Rough figures, taken from calculations and perturbed at random.

This section concerns a defect pair of interstitial hydrogen and calcium-site lanthanum in fluorite CaF2 (remark: the host may rearrange around La_Ca–H_i(-1); the host may rearrange around La_Ca–H_i(-2)), whose (−1/−2) thermodynamic transition level above the valence band edge in approximate hybrid DFT (HSE06) is 9.36 eV.
If approximate hybrid DFT (HSE06) is used for a defect pair of silicon-site magnesium and oxygen-site fluorine in low quartz (SiO2) (remark: the host may rearrange around F_O–Mg_Si(+1)), the resulting (+1/0) thermodynamic transition level below the conduction band edge is about 6.73 eV.
For reference, the approximate r²SCAN (VASP, unrelaxed, k points: 4) segregation energy relative to the bulk for the S-for-Si substitution in layer 1 of a-Ti0.50Si0.50/Si interface sample 13 (site 2, NN: 2 Ti + 3 Si) is -1.41 eV.
The ideal work of separation for the SnO2(110) [P42/mnm]/Si(110) [Fd-3m] interface, according to approximate r²SCAN+rVV10, is about 2.64 J/m2.
Q: What is the approximate DFT (r2SCAN) (+1/0) thermodynamic transition level above the valence band edge for a defect pair of silicon-site gallium and silicon-site arsenic in α-quartz SiO2 (P3221)? A: -0.08 eV.
In the case of vacancy-mediated silicon diffusion on the hafnium sublattice in polar orthorhombic HfO2 (Pca21, charge state -4), the max. ETS over solute jumps from approximate DFT (r2SCAN) is 2.53 eV.
We report the approximate hybrid DFT (HSE06) dopant segregation energy (interface minus Ge bulk) for S in place of Ge at the interface of GaAs on Ge(001) (1.55×10¹⁴ per cm²) as about -0.73 eV.
Our approximate DFT (r2SCAN) estimate of the Ea for diffusion for vacancy-mediated niobium diffusion on the cobalt sublattice in hcp Co (P63/mmc) is about 2.54 eV.
The predicted (−3/−4) thermodynamic transition level above the valence band edge for a defect pair of interstitial nitrogen and hafnium-site tantalum in baddeleyite-type HfO2 (remark: Ta_Hf–N_i can rearrange into a lower defect), using approximate DFT (r2SCAN), is about 4.6 eV.
What does approximate DFT (r2SCAN) give for the segregation energy normalized by the number of defects of the S-doped Cu Σ27(115) grain boundary (compact substitutional site)? about -0.51 eV.
In the case of W on Hf's site next to Y on Hf's site in HfZrO4 (Pc, an ordered alloy), the (0/−1) thermodynamic transition level above the valence band edge from approximate DFT (r2SCAN) is about 3.7 eV.
Based on approximate PBE0, the Eb ((C_{N}–S_{N}) (q = +2) formed from C_{N} (q = +1) + S_{N} (q = +1), energy cost of separating the pair) for a defect pair of nitrogen-site sulfur and nitrogen-site carbon in AlN is estimated at -0.17 eV.
When a vacancy of In next to interstitial H in bixbyite In2O3 (Ia-3) (remark: the host may rearrange around v_In–H_i(+1)) is treated with approximate hybrid DFT (HSE06), the Eb ((Va_{In}–H_{i}) (q = +1) formed from Va_{In} (q = 0) + H_{i} (q = +1), energy cost of separating the pair) is about 1.42 eV.
As for wide sample 3 of the Si0.5Ge0.5/amorphous Ti0.50(Si,Ge)0.50 interface with Al in place of Si at site 1 of layer 3 (surrounded by 1 Ge and 3 Si), the segregation energy relative to the bulk with approximate r²SCAN (VASP, unrelaxed, k points: 3) comes out at -0.1 eV.
System: a substitutional Cd impurity (Al or Ga site) at the Al0.25Ga0.75N/GaN(0001) interface (2.85×10¹⁴/cm²); functional: approximate hybrid DFT (HSE06); impurity segregation energy (interface minus bulk Al0.25Ga0.75N): 0.0 eV.
Density functional theory with approximate DFT (r2SCAN) puts the GB segregation energy at the energetically preferred site for tantalum in iridium at 650 K at about -0.44 eV.
Approximate hybrid DFT (HSE06) Eb (neutral pair from neutral constituents, energy cost of separating the pair) for a defect pair of gallium-site lithium and gallium-site aluminum in GaN: about -0.24 eV.
The approximate DFT (r2SCAN) number for the energy relative to the main interface site (Ga site, third atomic layer of GaN) of a substitutional Si impurity (Al or Ga site) at the Al0.25Ga0.75N/GaN(0001) interface (2.85×10¹⁴/cm²) is 0.0 eV.
